| formula | symmetry | theory | result |
|---|---|---|---|
| Zr4In2Mo2C7 | P63/mmc | ML-r2SCAN | B/G 1.6 |
| LaGaAl | C2/m | ML-r2SCAN | imaginary part of the interband dielectric function at 0.75 eV 35 |